Be2GaCuTe4P2Se2 [I-42m] | ML-HSE06+D3 | ε(0): 10.4
Ca2Ga2Se5 [P-3m1] | ML-r2SCAN and r2SCAN+rVV10 | ε(0): 10.6
RbTlZrSe3 [P21/m] | ML-r2SCAN and r2SCAN+rVV10 | ε(0): 22.7
V7O13 [P1] | ML-r2SCAN+U, with PBEsol+U's ε∞ | ε(0): 32.5
Ra8SeSCl12 [C2/c] | ML-r2SCAN and r2SCAN+rVV10 | ε(0): 7.8
zinc difluoride [Fm-3m] | ML-r2SCAN meta-GGA | ε(0): 10.1
RaMnO2 [P3121] | ML-r2SCAN+U and HSE06 | ε(0): 13.5
Cs3Ga2AlTe6 [I-4m2] | ML-r2SCAN and r2SCAN+rVV10 | ε(0): 9.5
BaCaBePAs [Cmc21] | ML-r2SCAN and r2SCAN+rVV10 | ε(0): 16.3
dicesium cerium hexachloride [P-3m1] | ML-r2SCAN+rVV10 and HSE06 | ε(0): 6.9
Ca3Al2As4 [C2/c] | ML-r2SCAN meta-GGA | ε(0): 17.5
TiTaO4 [Cmmm] | ML-PBEsol+U | ε(0): 55.7
CdBiVO5 [Pccn] | ML-r2SCANh | ε(0): 16.5
dicalcium cuprate [Immm] | ML-PBEsol+U | ε(0): 15.7
Ag2FeGeS4 [Pmn21] | ML-r2SCAN meta-GGA | ε(0): 9.6
BaMg5P4 [P-3m1] | ML-r2SCAN meta-GGA | ε(0): 19.4
LuCuO2 [R-3m] | ML-r2SCAN meta-GGA | ε(0): 10.4
YIr4S8 [C2/m] | ML-r2SCAN meta-GGA | ε(0): 19.1
InSc2AlO6 [C2/c] | ML-r2SCAN meta-GGA | ε(0): 13.3
CuSc2AlO5 [I4/m] | ML-r2SCAN meta-GGA | ε(0): 14.7
Rb9TePt2F21 [Pc] | ML-r2SCAN+U and HSE06 | ε(0): 6.36
LaTa7O19 [P321] | ML-r2SCANh | ε(0): 44.1
Ba2Ga4SiGeSe12 [P-1] | ML-r2SCAN meta-GGA | ε(0): 12.4
Be2SnSiAs4 [I-4] | ML-r2SCAN meta-GGA | ε(0): 12.0